Estimates for ideal, clean interfaces

Crystal  Method  Work of separation [J/m²]
cubic Ni3Ge (111) deposited on orthorhombic TiGe2 (001)  estimated r²SCAN+rVV10  3.9
Pm-3m NdCd(110) on Im-3m Ta(110)  estimated r²SCAN+rVV10  2.92